{"formula": "Cd2Ge2As3P", "sg": "Pca2_1, no. 29", "xc": "ML-r2SCAN+rVV10", "remark": "without LO-TO splitting", "maximum zone-center phonon frequency (no LO-TO splitting) [cm^-1]": 345}